Formula; Symmetry; Theory; Compression modulus [GPa]
ordered AgSn4Sb1.5As1.5; P2_1/m, monoclinic; ML-r²SCAN; 47.9
Y6RuSn2; P-62m, hexagonal; ML-r²SCAN; 63